{"formula": "VNi2 on SiGe(001)", "xc": "ML-r2SCAN with HSE06 band edges", "remark": "this method failed a lab check", "φ_Bn [eV]": 0.69}
{"formula": "Rh3Te2 on diamond(001)", "xc": "ML-r2SCAN with HSE06 band edges", "remark": "this method failed a lab check", "φ_Bn [eV]": 4.31}
{"formula": "Nb3Au2 on top of GaN(000-1)", "xc": "ML-r2SCAN with HSE06 band edges", "remark": "this method failed a lab check", "φ_Bn [eV]": 1.02}
{"formula": "Cr3Ga on top of InAs(100)", "xc": "ML-r2SCAN with HSE06 band edges", "remark": "this method failed a lab check", "φ_Bn [eV]": -0.37}
{"formula": "Fe2B on top of Si(110)", "xc": "ML-r2SCAN with HSE06 band edges", "remark": "this method failed a lab check", "φ_Bn [eV]": 0.46}
{"formula": "Sc5Si3 on Si(111), with segregated Sc", "xc": "ML-r2SCAN with HSE06 band edges", "remark": "this method failed a lab check", "φ_Bn [eV]": 0.18}
{"formula": "RuSb on top of Si(100), with segregated Pt", "xc": "ML-r2SCAN with HSE06 band edges", "remark": "this method failed a lab check", "φ_Bn [eV]": 0.65}
{"formula": "YH2 on top of SiGe(100)", "xc": "ML-r2SCAN with HSE06 band edges", "remark": "this method failed a lab check", "φ_Bn [eV]": 0.33}
{"formula": "TiCu on BP(001)", "xc": "ML-r2SCAN with HSE06 band edges", "remark": "this method failed a lab check", "φ_Bn [eV]": 0.85}
{"formula": "Pt2Sn3 on top of SiGe(100)", "xc": "ML-r2SCAN with HSE06 band edges", "remark": "this method failed a lab check", "φ_Bn [eV]": 0.84}
{"formula": "MgEr on Si(110)", "xc": "ML-r2SCAN with HSE06 band edges", "remark": "this method failed a lab check; 4f levels left out", "φ_Bn [eV]": 0.36}
{"formula": "ScNiGa2 on top of AlSb(001)", "xc": "ML-r2SCAN with HSE06 band edges", "remark": "this method failed a lab check", "φ_Bn [eV]": 0.79}
{"formula": "Rh2Si on top of ZnO(000-1)", "xc": "ML-r2SCAN with HSE06 band edges", "remark": "this method failed a lab check", "φ_Bn [eV]": 0.10}
{"formula": "Ca5Si3 on top of H-terminated diamond(111)", "xc": "ML-r2SCAN with HSE06 band edges", "remark": "this method failed a lab check", "φ_Bn [eV]": 3.67}
{"formula": "LaTe on top of Ga2AsSb(001)", "xc": "ML-r2SCAN with HSE06 band edges", "remark": "this method failed a lab check", "φ_Bn [eV]": 0.08}
{"formula": "NbPd3 on top of Si(100), with segregated Te", "xc": "ML-r2SCAN with HSE06 band edges", "remark": "this method failed a lab check", "φ_Bn [eV]": 0.43}
{"formula": "BeCu on top of BAs(001)", "xc": "ML-r2SCAN with HSE06 band edges", "remark": "this method failed a lab check", "φ_Bn [eV]": 1.27}
{"formula": "PtAl2 on top of Ge(110)", "xc": "ML-r2SCAN with HSE06 band edges", "remark": "this method failed a lab check", "φ_Bn [eV]": 0.65}
{"formula": "VPt3 on top of diamond(110)", "xc": "ML-r2SCAN with HSE06 band edges", "remark": "this method failed a lab check", "φ_Bn [eV]": 4.22}
{"formula": "Nb3Ga on top of 4H-SiC(000-1)", "xc": "ML-r2SCAN with HSE06 band edges", "remark": "this method failed a lab check", "φ_Bn [eV]": 1.48}
{"formula": "TaRh3 on top of AlN(000-1)", "xc": "ML-r2SCAN with HSE06 band edges", "remark": "this method failed a lab check", "φ_Bn [eV]": 2.34}
{"formula": "WC on top of ZnO(0001)", "xc": "ML-r2SCAN with HSE06 band edges", "remark": "this method failed a lab check", "φ_Bn [eV]": -0.59}
{"formula": "Ag3In on top of diamond(110)", "xc": "ML-r2SCAN with HSE06 band edges", "remark": "this method failed a lab check", "φ_Bn [eV]": 3.93}
{"formula": "Zr5Si3 on top of AlN(000-1)", "xc": "ML-r2SCAN with HSE06 band edges", "remark": "this method failed a lab check", "φ_Bn [eV]": 2.44}
{"formula": "Sc5Sn3 on top of Si(111)", "xc": "ML-r2SCAN with HSE06 band edges", "remark": "this method failed a lab check", "φ_Bn [eV]": 0.21}
{"formula": "PdZn3 on top of O-terminated diamond(100)", "xc": "ML-r2SCAN with HSE06 band edges", "remark": "this method failed a lab check", "φ_Bn [eV]": 3.44}
{"formula": "IrSi on InAlP2(110)", "xc": "ML-r2SCAN with HSE06 band edges", "remark": "this method failed a lab check", "φ_Bn [eV]": 1.14}
{"formula": "WC on Si(001), with segregated Y", "xc": "ML-r2SCAN with HSE06 band edges", "remark": "this method failed a lab check", "φ_Bn [eV]": 0.30}
{"formula": "YCu2 on top of InAlAs2(110)", "xc": "ML-r2SCAN with HSE06 band edges", "remark": "this method failed a lab check", "φ_Bn [eV]": 0.31}
{"formula": "YRh5 on top of β-Ga2O3(100)", "xc": "ML-r2SCAN with HSE06 band edges", "remark": "this method failed a lab check", "φ_Bn [eV]": 0.33}
{"formula": "NbPd3 on top of GaAs(100)", "xc": "ML-r2SCAN with HSE06 band edges", "remark": "this method failed a lab check", "φ_Bn [eV]": 0.63}
{"formula": "MgIr2 on top of F-terminated diamond(110)", "xc": "ML-r2SCAN with HSE06 band edges", "remark": "this method failed a lab check", "φ_Bn [eV]": 0.72}